| compound | symmetry | theory | remark | highest zone-center phonon [cm-1] |
|---|---|---|---|---|
| Mg2BN2Cl | Pbca | ML-r2SCAN meta-GGA | without LO-TO splitting | 1836 |
| BiBa4O(BO3)3 | Cm | ML-r2SCAN meta-GGA | without LO-TO splitting | 1324 |
| trigonal Ag2IrLa2Se6 | P-31m | ML-r2SCAN meta-GGA | without LO-TO splitting | 205 |
| triclinic ClCuH4N3Si3 | P-1 | ML-r²SCAN+rVV10 | without LO-TO splitting | 2726 |